# Surrogate-model predictions for real and hypothetical materials (not calculations)

tetragonal FePt (001)/tetragonal TmOI (001) interface by ML-r2SCAN+rVV10 with HSE06 band edges (remark: this method failed a lab check; 4f levels left out) -> electron barrier height 1.22 eV
L12 VRh3 (110)/orthorhombic Ag2BaSnSe4 (010) interface by ML-r2SCAN+rVV10 with HSE06 band edges (remark: this method failed a lab check) -> electron barrier height 0.86 eV
hexagonal Ru (10-11)/orthorhombic Sc2Te3 (001) interface by ML-r2SCAN+rVV10 with HSE06 band edges (remark: this method failed a lab check) -> electron barrier height 0.14 eV
I41md NbAs(101) on P63cm GdInO3(11-20) by ML-r2SCAN+rVV10 with HSE06 band edges (remark: this method failed a lab check; 4f levels left out) -> electron barrier height 0.21 eV
face-centered cubic Pt (110)/rhombohedral NaYS2 (0001) interface by ML-r2SCAN+rVV10 with HSE06 band edges (remark: this method failed a lab check) -> electron barrier height 1.25 eV
tetragonal TiGa3 (112)/hexagonal LaSeF (10-10) interface by ML-r2SCAN+rVV10 with HSE06 band edges (remark: this method failed a lab check) -> electron barrier height 0.47 eV
hexagonal C (0001)/cubic InP (111)A interface, fit 2 by ML-r2SCAN+rVV10 with HSE06 band edges (remark: this method failed a lab check) -> electron barrier height 0.94 eV
monoclinic TiO (001)/cubic RuSi (110) interface by ML-r2SCAN+rVV10 with HSE06 band edges (remark: this method failed a lab check) -> electron barrier height 0.41 eV
TaN (10-10) [P-6m2]/orthorhombic BaNb2O6 (001) interface by ML-r2SCAN+rVV10 with HSE06 band edges (remark: this method failed a lab check) -> electron barrier height 0.86 eV
hexagonal MgB2 (10-11)/tetragonal BaTe3 (100) interface by ML-r2SCAN+rVV10 with HSE06 band edges (remark: this method failed a lab check) -> electron barrier height 0.74 eV
P-6m2 WN(0001) on P-3m1 Ge2Sb2Te5(0001) by ML-r2SCAN+rVV10 with HSE06 band edges (remark: this method failed a lab check) -> electron barrier height -0.02 eV
face-centered cubic Pt (110)/TiO2 (100) [P42/mnm] interface by ML-r2SCAN+rVV10 with HSE06 band edges (remark: this method failed a lab check) -> electron barrier height 0.71 eV
orthorhombic Cr3C2 (001)/vacancy-ordered double perovskite Cs2ZrCl6 (110) interface by ML-r2SCAN+rVV10 with HSE06 band edges (remark: this method failed a lab check) -> electron barrier height 0.58 eV
hexagonal La (0001)/orthorhombic MgGeN2 (100) interface by ML-r2SCAN+rVV10 with HSE06 band edges (remark: this method failed a lab check) -> electron barrier height 1.64 eV
cubic ScSb (100)/orthorhombic SrBi2Ta2O9 (100) interface by ML-r2SCAN+rVV10 with HSE06 band edges (remark: this method failed a lab check) -> electron barrier height 0.53 eV
cubic Nb3Al2C (110)/tetragonal MgAs4 (101) interface by ML-r2SCAN+rVV10 with HSE06 band edges (remark: this method failed a lab check) -> electron barrier height 0.68 eV